F-43m InP(100) on Fd-3m Ge(110), fit 3
functional: ML-r2SCAN+rVV10
remark: this method failed a lab check
work of separation: 1.75 J/m^2

Rb₂Os₃TaO₁₂ in R-3m
functional: ML-DFT (r2SCAN)
predicted electronic band gap: 0.00 eV

Li2OsSr in I4/mmm
functional: ML-DFT (r2SCAN)
formation enthalpy: 0.17 eV per atom

molybdenum monoarsenide in P-6m2, single Mo ↔ As site swap, charge: 0
functional: ML-DFT (r2SCAN)
energy required to interchange two atoms on nearby lattice sites: 5.23 eV

Ra₂GaNbO₆ in P-4m2, for T = 300 K
functional: ML-DFT (r2SCAN)
lattice thermal conductivity κ_l in the absence of isotopic disorder: 5.6 W m-1 K-1

Ba₄H₆S(10-10) in P6₃mc
functional: ML-DFT (r2SCAN)
IP: 4.39 eV

GaGeSbSe in P3m1
functional: ML-r2SCAN and r2SCAN+rVV10
ε_s: 12.3

silicon dioxide in C222₁, O-site F (FO)
functional: ML-hybrid DFT (HSE06)
remark: further charges may be stable
(0/+) CTL above the VBM: 4.92 eV

Cs₃AlSe₃ in P2₁/c, for T = 300 K
functional: ML-r2SCAN+rVV10
lattice thermal conductivity κ_l in the absence of isotopic disorder: 0.296 W m-1 K-1

nickel monosilicide(100) in P2₁3
functional: ML-DFT (r2SCAN)
E_ad of O using r²SCAN: -0.40 eV

LaCuS₃(102) in P2₁
functional: ML-r2SCAN+rVV10
IP: 4.89 eV

amorphous Al45Si27Mg28 oxide
functional: an ML model of a learned potential
mass per unit volume: 2.70 g/cc